{"formula": "ordered Hf0.75Ti0.25O2", "sg": "P-43m", "case": "Hf(i) defect, in the growth that favours it most", "xc": "ML-r2SCAN+rVV10 with HSE06 band edges", "remark": "further charges may be stable", "energy of defect formation with the Fermi level at the gap centre [eV]": 1.19}
{"formula": "CoPdMnO6", "sg": "P-31c", "xc": "ML-HSE06", "estimated VBM–CBM gap [eV]": 1.07}
{"formula": "W3Al/HfSiO4", "xc": "ML-r2SCAN", "remark": "a learned potential made the glass", "work per unit area to separate the interface without relaxation [J/m²]": 1.45}
{"formula": "β-Al0.5Ga1.5O3/β-Al1.25In0.5Ga0.25O3 interface, coherently strained to (−201)-oriented β-Ga2O3", "xc": "an ML model of a dielectric-dependent hybrid + SOC", "remark": "this method failed a lab check", "valence band step from β-Al1.25In0.5Ga0.25O3 to β-Al0.5Ga1.5O3 [eV]": -0.13}
{"formula": "Sr2AlNbO6", "sg": "P21/c", "case": "(11-3) surface", "xc": "ML-r2SCAN", "E_surf [J/m²]": 1.43}
{"formula": "potassium neptunium plutonium telluride (K2Np2PuTe6)", "sg": "C2/m", "xc": "ML-r2SCAN+rVV10", "estimated VBM–CBM gap [eV]": 0.04}
{"formula": "intermetallic AlZnPt2Au5(111) surface", "sg": "Pmma", "xc": "ML-RPBE", "adsorption energy of CO calculated with the RPBE functional [eV]": -1.07}
{"formula": "film of Sc3InN(100) (Pm-3m) on TaO2(100) (P4_2/mnm)", "xc": "ML-r2SCAN+rVV10", "remark": "this method failed a lab check", "W_sep [J/m²]": 2.57}
{"formula": "SrCu2Si", "sg": "R-3m", "case": "(10-11) surface", "xc": "ML-r2SCAN", "E_surf [J/m²]": 1.12}
{"formula": "CoSi2(111)/single-layer phosphorene contact", "xc": "ML-r2SCAN+rVV10", "energy per unit area to separate the interface into unrelaxed slabs [J/m²]": 1.28}
{"formula": "intermetallic Ba2CuSn24Pd7(101) surface", "sg": "I-4m2", "xc": "ML-r2SCAN", "E_surf [J/m²]": 0.58}
{"formula": "Re(0001) on Si-ended Ti3SiC2(0001) (312 MAX structure)", "xc": "ML-r2SCAN+rVV10", "remark": "this method failed a lab check", "W_sep [J/m²]": 4.58}
{"formula": "ScInIrO6", "sg": "P-31c", "xc": "ML-r2SCAN", "electron effective mass m* [m_e]": 2.17}
{"formula": "GeHg2Se3", "sg": "Cmc2_1", "xc": "ML-r2SCAN", "mh [m_e]": 0.68}
{"formula": "Ca16Ti17N34", "sg": "F-43m", "case": "Ca migration by the vacancy mechanism, path: the easiest", "xc": "ML-r2SCAN on a learned potential's paths", "diffusion barrier [eV]": 1.55}
{"formula": "O3Si4Zn(0001) surface", "sg": "P6_3/mmc", "xc": "ML-r2SCAN", "vacuum work function [eV]": 4.83}